Rough figures, taken from calculations and perturbed at random.

Going by approximate r²SCAN+rVV10, the reversible work per unit area to separate the interface into two free surfaces for Pt$_{2}$Si (100) (ThH2 type) covered by Pt (001) should be about 3.7 J m⁻².
Q: What is the approximate r²SCAN+rVV10 work per unit area to separate the interface into two free surfaces for the TiAl$_{3}$ (001) [I4/mmm]/ThS$_{2}$ (100) [Pnma] interface (remark: this method failed a lab check: work of separation)? A: about 1.70 J m⁻².
Density functional theory with approximate r²SCAN+rVV10 puts the work per unit area to separate the interface into two free surfaces for the TaSi$_{2}$ (10$\bar{1}$0) [P6$_{4}$22]/Te$_{3}$SeO$_{8}$ (001) [P$\bar{1}$] interface (remark: this method failed a lab check: work of separation) at 2.36 J m⁻².
Applied to the YPt$_{3}$ (110) [Pm$\bar{3}$m]/HfO$_{2}$ (110) [Pca2$_{1}$] interface (remark: this method failed a lab check: work of separation), approximate r²SCAN+rVV10 gives the work per unit area to separate the interface into two free surfaces as about 2.34 J m⁻².
For reference, the approximate r²SCAN+rVV10 work per unit area to separate the interface into two free surfaces for the ZrO$_{2}$ (100) [Pca2$_{1}$]/CaZnF$_{4}$ (001) [I4$_{1}$/a] interface is about 2.53 J m⁻².
The reversible work per unit area to separate the interface into two free surfaces that approximate r²SCAN+rVV10 assigns to SiO$_{2}$ (111) (α-cristobalite structure) covered by Cu (001) (remark: this method failed a lab check: a work of adhesion's change between two substrates) is 0.31 J m⁻².
Using approximate r²SCAN+rVV10, we find that the work per unit area to separate the interface into two free surfaces for P63/mmc Zr(0001) on P-62m TaN(11-20) is 4.42 J m⁻².
The approximate r²SCAN+rVV10 prediction for the work per unit area to separate the interface into two free surfaces of the Co (100) [Fm$\bar{3}$m]/BaO (100) [Fm$\bar{3}$m] interface (remark: this method failed a lab check: work of separation) is 0.70 J m⁻².
Approximate r²SCAN+rVV10 work per unit area to separate the interface into two free surfaces for Fm-3m Fe3Si(111) on P63/mmc Sc2O2S(0001) (remark: this method failed a lab check: work of separation): about 2.2 J m⁻².
In the approximate r²SCAN+rVV10 description of the CoCl$_{2}$ homobilayer, the energy per unit area required to separate the layers is 0.7 J m⁻².
Based on approximate r²SCAN+rVV10, the work per unit area to separate the interface into two free surfaces for the WSi$_{2}$ (110) [I4/mmm]/SnSe$_{2}$ (0001) [P$\bar{3}$m1] interface (remark: this method failed a lab check: work of separation) is estimated at 1.31 J m⁻².
What does approximate r²SCAN+rVV10 give for the work per unit area to separate the interface into two free surfaces of C2/c Lu2SiO5(10-1) on I-42d AgAlTe2(101)? about 0.6 J m⁻².
The short answer is that the approximate r²SCAN+rVV10 reversible work per unit area to separate the interface into two free surfaces for YPO$_{4}$ (100) (zircon type) covered by Pd (111) (remark: this method failed a lab check: a work of adhesion's change between two substrates) is about 0.8 J m⁻².
For CaTiO$_{3}$ (100) (orthorhombic perovskite type) covered by In (101) (remark: this method failed a lab check: a work of adhesion's change between two substrates), approximate r²SCAN+rVV10 gives the reversible work per unit area to separate the interface into two free surfaces as 0.5 J m⁻².
In approximate r²SCAN+rVV10, the work per unit area to separate the interface into two free surfaces associated with the Nb$_{2}$GaC (0001) [P6$_{3}$/mmc]/SrMg$_{2}$As$_{2}$ (10$\bar{1}$1) [P$\bar{3}$m1] interface (remark: this method failed a lab check: work of separation) is 1.04 J m⁻².
